Properties predicted by machine learning for known or invented materials:

NiPoO3(11-20) slab (space group R3c) by ML-r²SCAN+U -> tensile surface stress τ averaged over in-plane directions 1.03 N/m
WPd3 (space group I4/mmm), (114) surface by ML-r2SCAN -> tensile surface stress τ averaged over in-plane directions 2.92 N/m
TmPd3B (space group Pm-3m), (111) surface by ML-r2SCAN -> tensile surface stress τ averaged over in-plane directions 1.74 N/m
FeBeF5(1-13) slab (space group P-1) by ML-r²SCAN+U -> tensile surface stress τ averaged over in-plane directions 0.11 N/m
Co2OsRh(01-12) slab (space group R32) by ML-r2SCAN -> tensile surface stress τ averaged over in-plane directions 2.52 N/m
PdHf7O16(001) slab (space group P1) by ML-r2SCAN -> tensile surface stress τ averaged over in-plane directions 2.29 N/m
K2TeO4 (space group Pnma), (101) surface by ML-r2SCAN -> tensile surface stress τ averaged over in-plane directions -0.02 N/m
Zr3Si(110) slab (space group P4_2/n) by ML-r2SCAN -> tensile surface stress τ averaged over in-plane directions 0.98 N/m